Surrogate-model predictions for known or invented materials

formula; space group; method; stiffness coefficient c11 [GPa]
Y5MgCu4; P4/mmm; ML-r2SCAN meta-GGA; 106
BaV2(Si2O7)2; P-1; ML-r²SCAN+U; 134
Ba4MgZn2F14; P2_12_12_1; ML-r2SCAN meta-GGA; 95
Y6Ag2P3Se; P2221; ML-r2SCAN meta-GGA; 139
CoPt8Cu2; Pmm2; ML-r2SCAN meta-GGA; 360
CdRu2O6; P4_2/mnm; ML-r2SCAN meta-GGA; 216
Cu8GeSe6; Pmn2_1; ML-r2SCAN meta-GGA; 102
Pd2PtTe6; P-31m; ML-r²SCAN+rVV10; 119
BaYGa2Ni2; I4/m; ML-r2SCAN meta-GGA; 86
Ca2AgCu3Ga4; P-4m2; ML-r2SCAN meta-GGA; 116
Sn3O2; C2; ML-r²SCAN+rVV10; 69
Nb2Mn3Ti; P6_3/mmc; ML-r2SCAN meta-GGA; 249
BaMg2ZrMnS5; F-43m; ML-r2SCAN meta-GGA; 99
cesium sulfate; Pnma; ML-r2SCAN meta-GGA; 44
Ho2Sc3GaW4O21; R-3m; ML-r2SCAN meta-GGA; 283
Ba3Zn3As4O16; R-3m; ML-r2SCAN meta-GGA; 153